Surrogate-model predictions

formula & functional & work of separation [J/m²] \\
\hline
monoclinic V2O5(001)/cubic ZrO2(111) & surrogate r2SCAN+rVV10 & 0.5 \\
fcc Rh(100)/β-Mo2N(001) & surrogate r2SCAN+rVV10 & 4.3 \\
Heusler Co2MnGe(100)/tetragonal Ta2B(101) & surrogate r2SCAN+rVV10 & 5.4 \\
cubic C(100)/orthorhombic ScAlO3(001) & surrogate r2SCAN+rVV10 & 2.6 \\